{"compound": "GaN5SSr4 (010) surface", "space_group": "P2_1/c", "system": "from the bulk band edges", "method": "ML-HSE06 hybrid DFT", "valence band maximum below the vacuum level [eV]": 2.75}
{"compound": "Al3P3Si2 (11-20) surface", "space_group": "R3m", "system": "from the bulk band edges", "method": "ML-r2SCAN+rVV10", "valence band maximum below the vacuum level [eV]": 5.40}
{"compound": "AsCoO6Zn2 (001) surface", "space_group": "C2/c", "system": "from the bulk band edges", "method": "ML-r2SCAN+U", "valence band maximum below the vacuum level [eV]": 6.96}
{"compound": "Cs2MnNaO4 (100) surface", "space_group": "P2_1/m", "system": "from the bulk band edges", "method": "ML-r2SCAN meta-GGA", "valence band maximum below the vacuum level [eV]": 3.23}
{"compound": "Sr6InN5", "space_group": "P63/mcm", "system": "(10-11) surface, from the bulk band edges", "method": "ML-HSE06 hybrid DFT", "valence band maximum below the vacuum level [eV]": 2.86}
{"compound": "ZnCN2", "space_group": "I-42d", "system": "(110) surface, from the bulk band edges", "method": "ML-HSE06 hybrid DFT", "valence band maximum below the vacuum level [eV]": 7.61}
{"compound": "Ce2S7Si2 (001) surface", "space_group": "P2_1/c", "system": "from the bulk band edges", "method": "ML-r2SCAN meta-GGA", "valence band maximum below the vacuum level [eV]": 5.56}
{"compound": "CdPSe2S", "space_group": "C2/m", "system": "(001) surface, from the bulk band edges", "method": "ML-HSE06 hybrid DFT", "valence band maximum below the vacuum level [eV]": 6.25}
{"compound": "Hg3SrS4", "space_group": "P4/mmm", "system": "(111) surface, from the bulk band edges", "method": "ML-r2SCAN+rVV10", "valence band maximum below the vacuum level [eV]": 5.27}
{"compound": "BaMn2Sb2", "space_group": "P-3m1", "system": "(20-21) surface, from the bulk band edges", "method": "ML-r2SCAN+rVV10", "valence band maximum below the vacuum level [eV]": 3.67}
{"compound": "Cu2K2S4Zr (20-3) surface", "space_group": "C2/m", "system": "from the bulk band edges", "method": "ML-r2SCAN meta-GGA", "valence band maximum below the vacuum level [eV]": 3.65}
{"compound": "TiH3N5SeZn", "space_group": "Pbcm", "system": "(121) surface, from the bulk band edges", "method": "ML-HSE06 hybrid DFT", "valence band maximum below the vacuum level [eV]": 6.05}
{"compound": "S4SnZr (100) surface", "space_group": "Pmn2_1", "system": "from the bulk band edges", "method": "ML-HSE06 hybrid DFT", "valence band maximum below the vacuum level [eV]": 6.84}
{"compound": "Ca3In6S6Se4Te2 (111) surface", "space_group": "P2/m", "system": "from the bulk band edges", "method": "ML-HSE06 hybrid DFT", "valence band maximum below the vacuum level [eV]": 5.93}
{"compound": "MgO6Zr2 (10-11) surface", "space_group": "P-31m", "system": "from the bulk band edges", "method": "ML-HSE06 hybrid DFT", "valence band maximum below the vacuum level [eV]": 7.98}
{"compound": "Cu11V6O26", "space_group": "P-1", "system": "(01-1) surface, from the bulk band edges", "method": "ML-HSE06 hybrid DFT", "valence band maximum below the vacuum level [eV]": 7.70}
{"compound": "C2O4Zn (102) surface", "space_group": "Pnma", "system": "from the bulk band edges", "method": "ML-r2SCAN+U", "valence band maximum below the vacuum level [eV]": 7.85}
{"compound": "B2O6SnSr (01-12) surface", "space_group": "R-3", "system": "from the bulk band edges", "method": "ML-HSE06 hybrid DFT", "valence band maximum below the vacuum level [eV]": 8.65}
{"compound": "BaGeO2 (100) surface", "space_group": "P1", "system": "from the bulk band edges", "method": "ML-r2SCAN meta-GGA", "valence band maximum below the vacuum level [eV]": 3.77}
{"compound": "BaO6Ti2 (21-30) surface", "space_group": "P6_3/mcm", "system": "from the bulk band edges", "method": "ML-r2SCAN meta-GGA", "valence band maximum below the vacuum level [eV]": 6.16}
{"compound": "CaAgSF", "space_group": "P4/nmm", "system": "(001) surface, from the bulk band edges", "method": "ML-HSE06 hybrid DFT", "valence band maximum below the vacuum level [eV]": 5.69}
{"compound": "SrCaScRuO6", "space_group": "Pc", "system": "(210) surface, from the bulk band edges", "method": "ML-HSE06 hybrid DFT", "valence band maximum below the vacuum level [eV]": 6.61}
{"compound": "Al2InSb3 (01-11) surface", "space_group": "P3m1", "system": "from the bulk band edges", "method": "ML-r2SCAN+rVV10", "valence band maximum below the vacuum level [eV]": 4.80}
{"compound": "GdAc2O4Cl", "space_group": "P4/mmm", "system": "(001) surface, from the bulk band edges", "method": "ML-HSE06 hybrid DFT", "valence band maximum below the vacuum level [eV]": 7.02}